# Estimates from a network trained on simulations for possibly hypothetical materials (not simulated directly)

ML-r2SCAN meta-GGA gives PrNi7 in C2/m, monoclinic a cohesion energy of 4.69 eV/atom. ML-r2SCAN meta-GGA predicts that Sr3Pd2Ga3 in Cmcm, orthorhombic has a cohesion energy of 3.39 eV/atom. ML-r2SCAN meta-GGA predicts that NaCa15Ir8Mn8O48 in P1, triclinic has a cohesion energy of 5.33 eV/atom. ML-r2SCAN meta-GGA gives AgPb2V3O10 in Cm, monoclinic a cohesion energy of 5.22 eV/atom.